ML estimates for possibly hypothetical materials (not calculations):

At the ML-hybrid DFT (HSE06) level, SrCaS2 (P-4m2) shows an electronic permittivity of 3.84.
At the ML-hybrid DFT (HSE06) level, YTaF8 (Pm-3m) shows an electronic permittivity of 2.00.
According to ML-DFT (r2SCAN), calcium magnesium pyrophosphate (P-1) has an electronic permittivity of 2.69.
According to ML-DFT (r2SCAN), CaGe2O5 (C2/c) has an electronic permittivity of 3.55.